Surrogate-model predictions for possibly hypothetical materials (not calculations)

Q: What does ML-r²SCAN give for the intermetallic Ti6InAl(20-23) surface [P-6m2]?
A: The γ_surf is 2.0 J/m2.

Q: What does ML-r²SCAN give for the CuHgPoS(001) surface [Pmm2]?
A: The γ_surf is 0.2 J/m2.

Q: What does ML-r2SCAN+rVV10 give for the (001) surface plane of lead tin sulfide (Pb4SnS5) [I4/mmm]?
A: The γ_surf is 0.3 J/m2.

Q: What does ML-r2SCAN+rVV10 give for the GeSb4S8(311) surface [F-43m]?
A: The γ_surf is 0.3 J/m2.